Machine-learning estimates for materials that may not exist (not calculations).

| compound | space group | theory | result |
|---|---|---|---|
| orthorhombic BaMg2Ru(131) surface | Cmmm, No. 65 | ML-r2SCAN | r²SCAN adsorption energy of H -0.81 eV |
| monoclinic Ba2PtSi(100) surface | P2_1/m, No. 11 | ML-r2SCAN | r2SCAN Ead(NH3) -0.64 eV |